Estimated by a model fitted to DFT

ML-predicted HSE06 gives the In_Si-Sn_Si associate in beta-Si3N4 in P6_3/m, no. 176 (remark: shallow levels aren't counted) a trap depth Ec − Et (0/-) of 5.18 eV.
ML-HSE06 gives the Cd_Hf-Sr_Hf associate in baddeleyite-type HfO2 (remark: shallow levels aren't counted) a trap depth Ec − Et (0/-) of 4.73 eV.
ML-estimated HSE06 predicts that the Fe_Zr-F_i associate in baddeleyite (ZrO2) (remark: shallow levels aren't counted) has a trap depth Ec − Et (2-/3-) of 1.73 eV.
ML-predicted HSE06 gives Ca on C's site next to a vacancy of Si in 4H-SiC in P63mc (remark: shallow levels aren't counted) a trap depth Ec − Et (-/2-) of 0.75 eV.
ML-predicted HSE06 gives Al on Hf's site next to Fe on Hf's site in HfZrO4 in Pc (an ordered alloy) (remark: shallow levels aren't counted) a trap depth Ec − Et (3-/4-) of 0.19 eV.
ML-predicted HSE06 predicts that the C_La-Ge_Al associate in rhombohedral LaAlO3 in R-3c, no. 167 (remark: shallow levels aren't counted) has a trap depth Ec − Et (3+/2+) of 5.08 eV.
surrogate HSE06 predicts that the W_Al-Zr_Al associate in sapphire (Al2O3) (remark: shallow levels aren't counted) has a trap depth Ec − Et (+/0) of 2.68 eV.
ML-estimated HSE06 gives B on Ga's site next to Y on Ga's site in beta-Ga2O3 in C2/m (remark: shallow levels aren't counted) a trap depth Ec − Et (+/0) of 3.52 eV.
estimated HSE06 gives the Si_Ca-Li_i associate in cubic CaF2 (remark: shallow levels aren't counted) a trap depth Ec − Et (+/-) of 1.68 eV.
ML-HSE06 gives the Sn_Ge-C_i associate in Ge (remark: shallow levels aren't counted) a trap depth Ec − Et (+/0) of 0.58 eV.
ML-estimated HSE06 predicts that the Ca_Si-Li_i associate in α-quartz SiO2 (remark: shallow levels aren't counted) has a trap depth Ec − Et (2+/+) of 7.43 eV.
ML-HSE06 predicts that Se on O's site next to Y on Hf's site in HfSiO4 in I41/amd (remark: shallow levels aren't counted) has a trap depth Ec − Et (+/0) of 5.47 eV.
ML-predicted HSE06 gives the Sn_B-Fe_i associate in cubic BN (remark: shallow levels aren't counted) a trap depth Ec − Et (3+/2+) of 5.08 eV.
surrogate HSE06 predicts that the Sb_Si-Cu_i associate in Si (remark: shallow levels aren't counted) has a trap depth Ec − Et (2+/+) of 0.51 eV.
estimated HSE06 gives As on Al's site next to interstitial H in wurtzite AlN in P63mc (remark: shallow levels aren't counted) a trap depth Ec − Et (-/3-) of 0.12 eV.